Estimated by a model fitted to DFT

- cubic Al(111)/hexagonal MnBi(101̄0): ML-predicted r2SCAN+rVV10 work of separation 1.1 J/m²
- hexagonal Mg(101̄0)/tetragonal MgH₂(101): ML-predicted r2SCAN+rVV10 (remark: this method failed a lab check: work of separation) work of separation 0.7 J/m²
- monoclinic MnPS₃(001)/6H SiC(0001)B: ML-predicted r2SCAN+rVV10 work of separation 0.8 J/m²
- tetragonal NbP(001)/orthorhombic SrZnO₂(001): ML-predicted r2SCAN+rVV10 (remark: this method failed a lab check: work of separation) work of separation 2.3 J/m²
- cubic Ni(111)/cubic ErSb(100): ML-predicted r2SCAN+rVV10 work of separation 2.5 J/m²
- orthorhombic PtGe₂(110)/cubic LuRh₂(110): ML-predicted r2SCAN+rVV10 work of separation 3.4 J/m²
- tetragonal Hf₃Si₂(110)/hexagonal Ru₇B₃(101̄0): ML-predicted r2SCAN+rVV10 work of separation 5.7 J/m²
- hexagonal PtSn(101̄0)/orthorhombic BaB₂Se₆(001): ML-predicted r2SCAN+rVV10 (remark: this method failed a lab check: work of separation) work of separation 0.4 J/m²